ML estimates for possibly hypothetical materials (not first-principles results)

Within ML-DFT-HSE06, a (10-11) slab of Mg3N2 in R-3c, no. 167 (from the bulk band edges) is found to have a valence band maximum below the vacuum level of 4.83 eV.